Output of a DFT surrogate for known or invented materials:

We ran ML-r²SCAN on Ca₆Ga₂NF (Fm3̄m) and found that its imaginary part of the interband dielectric function at 1.25 eV is 1.4.
We ran ML-r²SCAN on YIr₆Ge₆ (R3c) and found that its imaginary part of the interband dielectric function at 1.25 eV is 19.